Estimated by a model fitted to DFT

## orthorhombic Ru2Si(100) grown on cubic KZnF3(110)
estimated r²SCAN+rVV10 results
remark: this method failed a lab check: work of separation
ideal work of separation: 0.9 J/m^2

## P4mm BaTiO3(100) on Pbam Bi2Al4O9(001)
estimated r²SCAN+rVV10 results
ideal work of separation: 1 J/m^2

## orthorhombic ZrPtGe(001) grown on cubic Ir2P(100)
estimated r²SCAN+rVV10 results
ideal work of separation: 4.6 J/m^2

## cubic NbO(100) grown on cubic HfW2(100)
estimated r²SCAN+rVV10 results
ideal work of separation: 4.2 J/m^2

## Re(0001) coating on N-terminated Ti3AlN(001) (antiperovskite type)
estimated r²SCAN+rVV10 results
remark: this method has passed no lab check, and failed one on pairs that react
ideal work of separation: 4.1 J/m^2

## cubic NiMnSb(111) grown on cubic Mo3Si(111)
estimated r²SCAN+rVV10 results
ideal work of separation: 4.5 J/m^2

## cubic CaF2(110) grown on cubic BAs(110)
estimated r²SCAN+rVV10 results
ideal work of separation: 0.3 J/m^2

## orthorhombic Fe3Al2Si4(010) grown on cubic YH2(110)
estimated r²SCAN+rVV10 results
ideal work of separation: 2.5 J/m^2

## P4132 Ta3Al2C(100) on Pm-3m MgAu(100)
estimated r²SCAN+rVV10 results
ideal work of separation: 3.3 J/m^2

## tetragonal IrO2(100) grown on cubic MgAg(110)
estimated r²SCAN+rVV10 results
ideal work of separation: 3.8 J/m^2

## Pm-3m CoGa(111) on R-3m KPrTe2(0001)
estimated r²SCAN+rVV10 results
remark: this method failed a lab check: work of separation
ideal work of separation: 0.6 J/m^2

## cubic NbIr3(100) grown on orthorhombic ScSi(001)
estimated r²SCAN+rVV10 results
ideal work of separation: 4.9 J/m^2

## orthorhombic NiGe(001) grown on cubic LiBr(100)
estimated r²SCAN+rVV10 results
remark: this method failed a lab check: work of separation
ideal work of separation: 0.3 J/m^2

## Pbcn W2C(101) on Fm-3m Li2S(111)
estimated r²SCAN+rVV10 results
remark: this method failed a lab check: work of separation
ideal work of separation: 1.4 J/m^2

## orthorhombic HfGe2(001) grown on cubic NaI(100)
estimated r²SCAN+rVV10 results
remark: this method failed a lab check: work of separation
ideal work of separation: 0.4 J/m^2

## Fm-3m ZrN(100) on C2221 Y3TaO7(010)
estimated r²SCAN+rVV10 results
remark: this method failed a lab check: work of separation
ideal work of separation: 1.2 J/m^2

## hexagonal HfB2(10-11) grown on orthorhombic YGe3(001)
estimated r²SCAN+rVV10 results
ideal work of separation: 2.4 J/m^2

## tetragonal Pd4S(100) grown on rhombohedral Sr3V2O8(01-12)
estimated r²SCAN+rVV10 results
remark: this method failed a lab check: work of separation
ideal work of separation: 1.1 J/m^2

## monoclinic BiS2(10-1) grown on tetragonal AgLaOS(102)
estimated r²SCAN+rVV10 results
ideal work of separation: 1.1 J/m^2

## cubic CoSi2(110) grown on orthorhombic P(010)
estimated r²SCAN+rVV10 results
remark: this method failed a lab check: work of separation
ideal work of separation: 1.1 J/m^2

## tetragonal AgAlSe2(110) grown on tetragonal KN3(112)
estimated r²SCAN+rVV10 results
ideal work of separation: 0.6 J/m^2

## tetragonal Hf3Te2(001) grown on 4H SiC(10-10)
estimated r²SCAN+rVV10 results
remark: this method failed a lab check: work of separation
ideal work of separation: 0.5 J/m^2

## R-3m NaHoS2(10-11) on R3m GeTe(11-20)
estimated r²SCAN+rVV10 results
ideal work of separation: 0.5 J/m^2

## cubic Na(100) grown on monoclinic Pt6Si5(001)
estimated r²SCAN+rVV10 results
ideal work of separation: 1.8 J/m^2